Estimates, from a fitted model

Columns: ML-estimated phonon thermal conductivity [W/(m K)]; ML-estimated Debye temperature [kelvin]; ML-estimated highest phonon frequency [THz]
Ti2.3SiNi0.7 is 9.2 512 13.2
ErNi4Co is 7.9 364 9.22
CuFS is 2.61 280 15.2
YbZn2Si2 is 4.56 326 10.8
Tl6CrAgS5 is 0.53 135 9.61
YIn0.03Pd2Pb0.97 is 1.28 184 5.11
Cu3SnP7 is 3.94 387 13.4
LaO3 is 3.10 369 28.5